Machine-learning estimates, not calculations

formula & functional & work of interfacial separation [J/m2] \\
\hline
Hf$_2$Ge(101)/AuZn(100) interface & ML-estimated r2SCAN+rVV10 & 3.07 \\
calcium zirconate (001)/magnesium bismuthate (110) interface & ML-estimated r2SCAN+rVV10 & 1.64 \\
lanthanum monosulfide (100)/yttrium sesquicarbide (100) interface & ML-estimated r2SCAN+rVV10 & 1.3 \\
Pnma Pt2Ge3(100) on Pm-3m BaNbO3(100) & ML-estimated r2SCAN+rVV10 & 1.61 \\